Estimates, from a fitted model

# ML-estimated band gap [eV]; ML-estimated static permittivity
Mg2HN | 2.7, 13
Cs6BaTe2O10 | 3.6, 10
Sc2Se3 (space group P21/m) | 1.5, 20
Ti2N2O | 1.5, 43
LaBe3P3 | 0.45, 21
S0.3Te0.7 | 1.0, 28
K2Pt(FBr2)2 | 1.8, 6.9
As0.9P0.1 | 0.59, 21